Predictions of a model fitted to DFT for real and hypothetical materials

[ML-DFT-r2SCAN] Ca2YAgSe4 in P2/m: static permittivity = 19.2